Estimated by a model fitted to DFT

- R-3m Ba2NF(10-14) on P-3m1 SrMg2Sb2(0001): ML-predicted r2SCAN+rVV10 W_sep 1 J/m^2
- hexagonal FeSn(10-10) grown on monoclinic ZrS3(001): ML-predicted r2SCAN+rVV10 (remark: this method failed a lab check: work of separation) W_sep 0.4 J/m^2
- face-centered cubic Pt(111) grown on rhombohedral Bi3Se4(0001): ML-predicted r2SCAN+rVV10 W_sep 2 J/m^2
- P4/mmm CuAu(110) on Im-3m Na(100): ML-predicted r2SCAN+rVV10 W_sep 1.4 J/m^2
- cubic antiperovskite Sr3BiN(100) grown on scheelite-type CaWO4(001): ML-predicted r2SCAN+rVV10 W_sep 1.4 J/m^2
- Fm-3m AgBr(100) on P-4m2 AlInAs2(001) [zincblende (100)]: ML-predicted r2SCAN+rVV10 W_sep 1 J/m^2
- P4mm BaTiO3(100) on Pmn21 Te2SO7(010): ML-predicted r2SCAN+rVV10 W_sep 0.3 J/m^2
- tetragonal Ba2HfS4(110) grown on tetragonal CuInSe2(101): ML-predicted r2SCAN+rVV10 W_sep 0.7 J/m^2
- tetragonal NbPd3(001) grown on ilmenite-type CaSnO3(10-14): ML-predicted r2SCAN+rVV10 (remark: this method failed a lab check: work of separation) W_sep 2.7 J/m^2
- cubic ZrB12(100) grown on C54 RuAl2(101): ML-predicted r2SCAN+rVV10 (remark: this method failed a lab check: work of separation) W_sep 3.5 J/m^2
- Cu3Au-type NbIr3(110) grown on monoclinic Ta6S(100): ML-predicted r2SCAN+rVV10 W_sep 5.4 J/m^2
- α-Ti3SiC2(0001) grown on hexagonal CaIn2P2(0001): ML-predicted r2SCAN+rVV10 (remark: this method failed a lab check: work of separation) W_sep 2.9 J/m^2
- tetragonal HfH2(101) grown on B3 AlSb(110): ML-predicted r2SCAN+rVV10 (remark: this method failed a lab check: work of separation) W_sep 1.3 J/m^2
- P4/nmm Ta2Se(001) on F-43m CdTe(100): ML-predicted r2SCAN+rVV10 (remark: this method failed a lab check: work of separation) W_sep 0.4 J/m^2
- orthorhombic MoP2(010) grown on monoclinic HgCdO2(100): ML-predicted r2SCAN+rVV10 (remark: this method failed a lab check: work of separation) W_sep 1.5 J/m^2
- tetragonal TiAl3(101) grown on orthorhombic Ag2BaSnSe4(001): ML-predicted r2SCAN+rVV10 (remark: this method failed a lab check: work of separation) W_sep 1.9 J/m^2
- Fm-3m Co2MnSi(110) on R-3m Bi3Se4(0001): ML-predicted r2SCAN+rVV10 W_sep 1.4 J/m^2
- cubic NaCl(110) grown on γ-Mg2GeO4(110): ML-predicted r2SCAN+rVV10 W_sep 0.9 J/m^2
- Imma Zn2SnO4(010) [spinel (110)] on R-3 Ba2BiSbO6(11-20): ML-predicted r2SCAN+rVV10 W_sep 1.6 J/m^2
- Fd-3m ScNi2(110) on I4/mmm NbGa3(101): ML-predicted r2SCAN+rVV10 W_sep 3.7 J/m^2
- body-centered cubic V(100) grown on trigonal BaSb2O6(11-20): ML-predicted r2SCAN+rVV10 (remark: this method failed a lab check: work of separation) W_sep 3.9 J/m^2
- body-centered cubic K(110) grown on tetragonal TiGa3(101): ML-predicted r2SCAN+rVV10 W_sep 1.1 J/m^2
- Nb-terminated NbB2(0001) (aluminium diboride type) covered by Os(0001): ML-predicted r2SCAN+rVV10 (remark: this method has passed no lab check, and failed one on pairs that react) W_sep 6.2 J/m^2
- orthorhombic Pt2Ge3(100) grown on FeB-type ZrGe(001): ML-predicted r2SCAN+rVV10 W_sep 2.6 J/m^2
- cubic SrMg(111) grown on face-centered cubic Al(111): ML-predicted r2SCAN+rVV10 W_sep 1.5 J/m^2
- tetragonal Sn(101) grown on orthorhombic RuSb2(110): ML-predicted r2SCAN+rVV10 (remark: this method failed a lab check: work of separation) W_sep 1.1 J/m^2
- cubic Ge(111) grown on rhombohedral RbSmO2(10-11): ML-predicted r2SCAN+rVV10 W_sep 0.8 J/m^2
- Pm-3m YPd3(100) on P63/mmc Os(0001): ML-predicted r2SCAN+rVV10 W_sep 3.9 J/m^2
- tetragonal BaNb4O6(100) grown on hexagonal MoN(10-10): ML-predicted r2SCAN+rVV10 W_sep 3.5 J/m^2
- scheelite-type CaZnF4(112) grown on rhombohedral RbErO2(10-14): ML-predicted r2SCAN+rVV10 W_sep 1.1 J/m^2
- R-3m RbSmO2(0001) on Fd-3m Ge(111): ML-predicted r2SCAN+rVV10 W_sep 0.5 J/m^2
- α-Co2Si(001) grown on fcc Cu(110): ML-predicted r2SCAN+rVV10 W_sep 3.4 J/m^2